BaMgCrFe4Ag3O15 (space group #65) / ML-r2SCAN+U / avg. Im ε_inter for λ from 800 to 2500 nm: 6.4
NaBi5Se8 (space group #216) / ML-r2SCAN+rVV10 and r2SCAN / integrated molar absorption coefficient of the strongest IR band: 2497 km/mol
BaMg3Zr2Al16Ga7 (space group #115) / ML-r2SCAN / real permittivity ε′ at 633 nm: -13.3
Ba12Sb4PN3 (space group #229) / ML-r2SCAN+rVV10 / K: 38 GPa
AgIn5Te8 (space group #5) / ML-r2SCAN / electronic band gap at the r2SCAN level without SOC: 0.56 eV
BiScWO6 (space group #163) / ML-r2SCAN / birefringence: 0.046
SbTa4S8 (space group #194) / ML-r2SCAN / wavelength at the reflectance minimum: 556 nm
Y2Se2S (space group Cmcm) / ML-r2SCAN shifted to the HSE06 gap / birefringence Δn at 589 nm: 0.108
Pd2Bi3 (space group #167) / ML-r2SCAN+rVV10 / ρλ: 17.2 ×10⁻¹⁶ Ω m²
LuNbO4 (space group #15), at 300 kelvin / ML-r2SCAN / v_median of heat-carrying phonons: 2.83 km s⁻¹
GeWHg (space group P4/nmm) / ML-r2SCAN / net magnetization: 0.000 μB per atom
CaMgZnF6 (space group #163), at 300 kelvin / ML-r2SCAN / Γ_4ph as a percentage of Γ_total for heat-carrying phonons: 7.1
Y3RhGa2In2Ge (space group #38) / ML-r2SCAN / cell volume per atom: 21.2 Å³ per atom
V2Rh3W (space group Cmmm) / ML-r2SCAN / volume-normalised absorption cross-section of a small spherical particle in water over 700–1350 nm: 3.26 μm²/μm³
SrPd(BO3)2 (space group R-3m) / ML-HSE06 / electronic zero-frequency reflectivity R(0): 0.126
Mg3VPt4 (space group #164) / ML-r2SCAN / bare intraband plasma frequency ħω_p: 3.99 eV